Machine-learning estimates, not calculations

Calculations on Ti$_5$Al$_2$C$_3$(0001)/YH$_2$(110) with ML-predicted r2SCAN+rVV10 yield a work of interfacial separation of 1.85 J m⁻².
Calculations on Pt$_2$Si$_3$(10$\bar{1}$0)/In(101) with ML-predicted r2SCAN+rVV10 yield a work of interfacial separation of 1.36 J m⁻².
With ML-predicted r2SCAN+rVV10, we obtain for WC(11$\bar{2}$0)/CaCO$_3$(21$\bar{3}$4) (remark: this method failed a lab check: work of separation) a work of interfacial separation of 0.99 J m⁻².
Calculations on AlB2-type YSi$_2$(10$\bar{1}$1)/ZrRh$_3$(100) with ML-predicted r2SCAN+rVV10 yield a work of interfacial separation of 4.56 J m⁻².